Read every value below as a machine-learned estimate of what the stated method would give, not as a calculation or measurement. Some random noise has been added.

At the surrogate HSE level, the E_bind (neutral pair from neutral constituents, positive if bound) for the Sᵢ-Pd(Si) complex in silicon is 1.5 eV.
Estimated complex binding energy for neutral defects (positive if bound) for a complex of O-site N and vanadium in an interstitial position in GaInO$_4$Zn (P2/m, monoclinic, compositionally ordered alloy) (surrogate HSE): about 3.82 eV.
Here the binding energy (positive if they attract) (between neutral defects) for the Pd–F complex (Pd_Al–F_i) in AlAs is given by surrogate HSE as 0.8 eV.
Surrogate r²SCAN puts the bulk-to-interface transfer energy (dopant energy at the best interface site minus that in the semiconductor) for the CaSi/Ge(001) interface with an interstitial zinc atom (remark: an idealized interface) at -2.6 eV.
Question: For Nb-terminated NbB$_{2}$(0001) (aluminium diboride type) covered first with oxygen at 0.43 monolayer coverage and then with Sb(0001) (remark: this method has passed no lab check, and failed one on pairs that react), what is the interfacial work of separation (both surfaces relaxed, impurity retained by the one that binds it more strongly) in surrogate r²SCAN+rVV10? Answer: 1.4 J m⁻².
If you need the interstitial-to-cluster binding energy for the scandium interstitial bound to a dopant-vacancy complex of composition CV in diamond cubic Si (Fd-3m) (remark: all defects neutral), surrogate HSE gives 4.7 eV.
Modelling the As_{O}–O_{i} pair in rhombohedral lanthanum aluminum oxide (R-3c) with surrogate HSE, one finds that the complex binding energy (positive = bound) for neutral defects is 1.6 eV.
Note on an interstitial boron atom at an interface site in the LaGa$_{2}$/Ge(001) stack (remark: an idealized interface): best-site segregation energy (interface minus semiconductor interior) with surrogate r²SCAN is about -2.93 eV.
For the defect in silicon-I made by adding an interstitial oxygen atom to the dopant-decorated vacancy BiV (remark: all defects neutral), we find the surrogate HSE interstitial trapping energy to be 2.1 eV.
According to surrogate r²SCAN, the best-site segregation energy (interface minus semiconductor interior) for platinum at an interstitial site at the Si(111) face beneath a layer of Zn (remark: an idealized interface) equals about -2.33 eV.
Our surrogate r²SCAN estimate of the interface segregation energy (referenced to the dopant inside the semiconductor, negative if the best interface site attracts it) for one manganese atom in an interstitial position at the buried interface of ScRu-covered Si(111) (remark: an idealized interface) is -2.7 eV.
Next is LaGaO$_{3}$(120) (orthorhombic perovskite type) covered first with 8.8 atoms of fluorine per square nanometre and then with In(101) (remark: this method failed a lab check: a work of adhesion's change between two substrates), where surrogate r²SCAN+rVV10 puts the work of separation (relaxed, with the impurity staying on whichever surface gives the lower energy) at about 1.5 J m⁻².
With the surrogate HSE functional, the pairing energy for neutral pair from neutral constituents (positive = bound) for a pair made of a cobalt atom occupying a silicon lattice site and the nickel interstitial in zinc-blende Si0.5Ge0.5 (compositionally ordered alloy) works out to 1.5 eV.
The surrogate HSE number for the complex binding energy (sum of the two neutral formation energies minus that of the neutral pair) of selenium on the S sublattice directly beside barium substituting for W in monolayer WS$_{2}$ is 0.4 eV.
System: a titanium–tungsten defect pair (Ti_i–W_Si) in diamond cubic Si; functional: surrogate HSE; pairing energy for neutral pair from neutral constituents (positive if bound): about 2.0 eV.
